This document contains no calculations or measurements, only machine-learned estimates of what each named method would give. Some random noise has been added.

In the ML-r²SCAN description of an interface holding 6.0e14 hydrogen atoms per square centimetre between Sn (100) and TiSi₂ (001) (C54 type) (remark: not checked against measurements), the relaxed separation work is about 0.7 J/m².
The ML-r²SCAN data give the relaxed interfacial work of separation for Sn (100) bonded to anti-anatase-type Mo₂N (101) with an amount of sulfur equivalent to 0.25 ML in between (remark: not checked against measurements) as 0.7 J/m².
Method: ML-r²SCAN; property: relaxed film-substrate work of separation; structure: Mo-terminated CuAl2-type Mo₂B (001) covered first with 1/2 ML of magnesium and then with Ag (111) (remark: not checked against measurements); value: about 2.1 J/m².
For Nb (110) in contact with CuAl2-type Ta₂B (101) across an interface containing an amount of magnesium equivalent to 0.83 ML (remark: this method has passed no lab check, and failed one on pairs that react), ML-r2SCAN+rVV10 gives the relaxed work of separation (impurity left on the energetically preferred surface) as 2.56 J/m².
Next is an overlayer of La (111) on fluorite-type CaF₂ (110) with boron impurities at 3.2e14 cm⁻² at the buried interface (remark: this method failed a lab check: a work of adhesion's change between two substrates), where ML-r2SCAN+rVV10 puts the relaxed film-substrate work of separation at 0.79 J/m².
What does ML-r²SCAN give for the work of adhesion (energy per area to part the interface into relaxed surfaces, leaving the impurity where the energy is lower) of the Cd (0001)/M′-fergusonite-type YTaO₄ (1̄11) stack with an amount of boron equivalent to 1/2 ML between the layers (remark: not checked against measurements)? 0.4 J/m².
In ML-r2SCAN+rVV10, the film-substrate work of separation (including relaxation, with the impurity remaining on the surface where it is more stable) associated with Pd (111) in contact with wurtzite-type ZnO (101̄0) across an interface containing 1.4e15 manganese atoms per square centimetre (remark: this method failed a lab check: a work of adhesion's change between two substrates) is 2.56 J/m².
